Machine-learning estimates, not calculations

HfZrO4 (Pc), (V_Hf + La_Zr) complex, compositionally ordered alloy
functional: ML-HSE
remark: shallow levels aren't counted
(2-/-) charge transition level above the VBM: 1.89 eV